## SiO2(101) (α-cristobalite type)/Ag(001) interface
ML-r2SCAN+rVV10 results
remark: this method failed a lab check
work of separation (WoS): 0.30 J m⁻²

## Co(0001) on ZrSi2(111) (C49 structure)
ML-r2SCAN+rVV10 results
remark: this method failed a lab check
work of separation (WoS): 3.45 J m⁻²